According to ML-r2SCAN, quasi-harmonic to first order, La2AgZn16 in R3m has an α_V/3 at 300 K (r2SCAN) of 18.7 10⁻⁶/K.
According to ML-r2SCAN, quasi-harmonic to first order, TiTa2Ni2 in #127 has an α_V/3 at 300 K (r2SCAN) of 7.4 10⁻⁶/K.
At the ML-r2SCAN, quasi-harmonic to first order level, SrNp2Cr3C3 in P4/mmm shows an α_V/3 at 300 K (r2SCAN) of 8.5 10⁻⁶/K.
At the ML-r2SCAN, quasi-harmonic to first order level, LaIrP in #109 shows an α_V/3 at 300 K (r2SCAN) of 8.3 10⁻⁶/K.
According to ML-r2SCAN+rVV10, quasi-harmonic to first order, FrCuS4 in #19 has an α_V/3 at 300 K (r2SCAN) of 24.0 10⁻⁶/K.
At the ML-r2SCAN, quasi-harmonic to first order level, Ru2Ge in #189 shows an α_V/3 at 300 K (r2SCAN) of 9.2 10⁻⁶/K.
According to ML-r2SCAN, quasi-harmonic to first order, V2WNb in #225 has an α_V/3 at 300 K (r2SCAN) of 6.5 10⁻⁶/K.
At the ML-DFT (r2SCAN) level, Mn2Si in #194 shows a direction-averaged coefficient of linear thermal expansion (CLTE) at 300 K of 14.0 10⁻⁶/K.
At the ML-r2SCAN, quasi-harmonic to first order level, CaFe8Si2C3 in #13 shows an α_V/3 at 300 K (r2SCAN) of 8.9 10⁻⁶/K.
According to ML-r2SCAN+rVV10, quasi-harmonic to first order, RbZnSb in #194 has an α_V/3 at 300 K (r2SCAN) of 17.6 10⁻⁶/K.
According to ML-r2SCAN, quasi-harmonic to first order, ScGa2Pd3Rh in #121 has an α_V/3 at 300 K (r2SCAN) of 11.9 10⁻⁶/K.
At the ML-DFT (r2SCAN) level, V5Zn2C3 in #118 shows a direction-averaged coefficient of linear thermal expansion (CLTE) at 300 K of 7.3 10⁻⁶/K.